Source of all values: a machine-learned model estimating the named method's output, not calculations or measurements. Some random noise has been added.

In this work, the work of separation (relaxed separated slabs minus the joined interface, per unit area, with the impurity on its preferred side) for a film of Pb(111) on NbB(010) (CrB structure) with a sheet density of 4.8e14 H atoms per cm² at the interface (remark: not checked against measurements) at the ML-estimated r2SCAN level is about 1.7 J/m2.
Within ML-estimated r2SCAN+rVV10, the relaxed separation energy per unit area for an interface holding an amount of Al equivalent to 1/3 ML between Fe(110) and rock salt-type NaCl(110) (remark: this method failed a lab check: a work of adhesion's change between two substrates) comes to 0.7 J/m2.
Within ML-estimated r2SCAN, the relaxed work of separation (impurity left on the energetically preferred surface) for TiN(001) on rutile-type TiO2(100) with 9.9e14 S atoms per square centimetre trapped beneath the film (remark: not checked against measurements) comes to 0.0 J/m².
If ML-estimated r2SCAN+rVV10 is used for Ag(111) on Ca-ended orthorhombic perovskite-type CaTiO3(010) with Cl at 12.0 atoms per nm² between them (remark: this method failed a lab check: a work of adhesion's change between two substrates), the resulting relaxed work of separation is 1.05 J/m2.
Our ML-estimated r2SCAN estimate of the relaxed separation energy per unit area for the Pt(001)/RuO2(110) (rutile structure) stack with H impurities at 7.1e14 cm⁻² between the layers (remark: not checked against measurements) is 0.8 J/m2.
The ML-estimated r2SCAN+rVV10 functional places the separation energy per unit area (after relaxation, impurity kept on the side that minimizes the energy) for SrMoO3(110) (cubic perovskite structure) covered first with S at 0.38 monolayer coverage and then with Ag(001) (remark: this method has passed no lab check, and failed one on pairs that react) at 1.2 J/m².
ML-estimated r2SCAN predicts the work of adhesion (energy per area to part the interface into relaxed surfaces, leaving the impurity where the energy is lower) for Ta-ended ε-Fe2N-type Ta2N(10-11) coated with Sr(111), with S impurities at 2.8e14 cm⁻² at the boundary (remark: not checked against measurements) to be 1.9 J/m2.
Result for the Cu(111)/Ru-ended RuSi(111) (caesium chloride structure) interface after the addition of N at 8.8 atoms per nm² (remark: this method has passed no lab check, and failed one on pairs that react), ML-estimated r2SCAN+rVV10 level, interfacial work of separation: about 2.01 J/m2.
The ML-estimated r2SCAN+rVV10 number for the separation energy per unit area (after relaxation, impurity kept on the side that minimizes the energy) of rhombohedral perovskite-type LaAlO3(10-14) coated with Mo(110), with 1.1e15 S atoms per square centimetre at the boundary (remark: this method failed a lab check: a work of adhesion's change between two substrates) is 0.5 J/m².
The ML-estimated r2SCAN+rVV10 result for the relaxed separation energy per unit area of an overlayer of Ru(0001) on C-ended W2C(110) (ζ-Fe2N structure) with N at 0.63 monolayer coverage at the buried interface (remark: this method has passed no lab check, and failed one on pairs that react) is 2.85 J/m2.
Our ML-estimated r2SCAN+rVV10 estimate of the relaxed interfacial work of separation for Pt(111) deposited over an amount of H equivalent to 0.92 ML on Al2SiO5(101) (andalusite structure) (remark: this method failed a lab check: a work of adhesion's change between two substrates) is 0.4 J/m².
ML-estimated r2SCAN+rVV10 | a layer of Ru(0001) on a substrate of Si-ended La2SiO5(010) (X1 oxyorthosilicate structure) with 11.3 atoms/nm² of C sandwiched between them (remark: this method failed a lab check: a work of adhesion's change between two substrates) | work of adhesion (energy per area to part the interface into relaxed surfaces, leaving the impurity where the energy is lower) | 0.98 J/m²
